Surrogate-model predictions

ML-predicted r2SCAN predicts that P_O bound to a nearest-neighbour O vacancy in the -1 charge state in HfSiO4 (zircon-type) has a migration barrier of 3.99 eV.
estimated HSE06 gives the -2 state of Sn atom at an interstitial site in 4H-SiC a diffusion barrier of 2.07 eV.